Surrogate-model predictions

Compound; Theory; Remark; W_sep [J/m^2]
cubic La(111)/hexagonal Ru7B3(10-10) interface; surrogate r²SCAN+rVV10; -; 4.03
tetragonal Fe2B(101)/monoclinic HgCdO2(100) interface; surrogate r²SCAN+rVV10; this method failed a lab check: work of separation; 1.89
hexagonal Os(0001)/orthorhombic Mo2C(111) interface; surrogate r²SCAN+rVV10; -; 4.74
tetragonal MgSiAs2(101)/cubic CsF(110) interface; surrogate r²SCAN+rVV10; -; 0.86
tetragonal Pt2Si(112)/cubic LiCl(100) interface; surrogate r²SCAN+rVV10; this method failed a lab check: work of separation; 0.33
Sr(001) on delafossite-structured PdCoO2(01−12); surrogate r²SCAN+rVV10; this method has passed no lab check, and failed one on pairs that react; 2.1
Rh(111) on antifluorite-structured Li2O(110); surrogate r²SCAN+rVV10; this method failed a lab check: a work of adhesion's change between two substrates; 1.51
Fm-3m ScS(100) on P42/ncm AuBr(001); surrogate r²SCAN+rVV10; this method failed a lab check: work of separation; 0.5
P4/mbm Mo3B2(110) on Fm-3m Cu(100); surrogate r²SCAN+rVV10; -; 4.2
orthorhombic Pd3S(111)/orthorhombic CaAg(001) interface; surrogate r²SCAN+rVV10; -; 2.66
P-3m1 Nd2O3(01-11) on F-43m ZnS(111)A; surrogate r²SCAN+rVV10; -; 1.07
I4/mmm Ba2HfS4(110) on R-3m RbNdO2(10-14); surrogate r²SCAN+rVV10; -; 0.72
Ni(001) on Ga2O3(11−20) (corundum structure); surrogate r²SCAN+rVV10; this method failed a lab check: a work of adhesion's change between two substrates; 2.05
cubic ZrN(100)/TiO2(100) (P4_2/mnm) interface; surrogate r²SCAN+rVV10; this method failed a lab check: work of separation; 1.6
rhombohedral LiPb(11-20)/trigonal AlPO4(0001) interface; surrogate r²SCAN+rVV10; this method failed a lab check: work of separation; 1.24
tetragonal WSi2(110)/rhombohedral RbTmS2(0001) interface; surrogate r²SCAN+rVV10; this method failed a lab check: work of separation; 0.34